Values estimated by a neural network for materials that may not exist (not calculations):

According to ML-DFT (r2SCAN), Ti2CuSn4 [P4/mbm] has a cohesive energy of 3.85 eV per atom.

According to ML-r2SCAN + spin-orbit coupling, Sr4CaTe5 [I4/m] has a linear spin-splitting coefficient of the conduction band of 0.0000 eV Å.

According to ML-hybrid DFT (HSE06), a substitutional As impurity at the Ge site in BaAl₂Ge₂O₈ [C2/c] (remark: further charges may be stable) has a (1+/0) thermodynamic transition level below the conduction band edge of 1.73 eV.

At the ML-DFT (r2SCAN) level, Sc₄InAgSn₄ [Imm2] shows a C_abs/V of a small sphere in water (400–700 nm) of 14.6 μm²/μm³.

According to ML-r2SCAN+rVV10 shifted to the HSE06 gap, Rb2CeAcS4 [P2/m] has a direct absorption onset at α = 1 μm⁻¹ of 3.56 eV.

At the ML-DFT (r2SCAN) level, Sr₃Ca₅Ga₅ [P222₁] shows an ε″ (interband, 1 eV) of 29.2.

According to ML-DFT (r2SCAN), Y₂Ni₂AgSn₄Pt [P4̄m2] has an estimated band gap with SOC of 0.00 eV.

At the ML-DFT (r2SCAN) level, LaRh₈Sb₂ [Immm] shows a spectral reflectance R(λ) at 633 nm of 64.4 %.

According to ML-r2SCAN shifted to the HSE06 gap, CrZr15O32 [P1] has a direct absorption onset at α = 10 μm⁻¹ of 4.75 eV.

At the ML-DFT (r2SCAN) level, ordered Mg₀.₅Zn₀.₅Te [P6₃] shows a stabilisation energy of the hole polaron of 27.0 meV.

At the ML-DFT (r2SCAN) level, Y2Hf2Zr3Sb3 [I4/mmm] shows a binding energy per atom relative to free atoms (SOC included) of 5.22 eV per atom.

At the ML-DFT (r2SCAN) level, Sc₃RuPd₂Ga₃ [P6̄2m] shows an imaginary relative permittivity (2nk) at 633 nm of 14.5.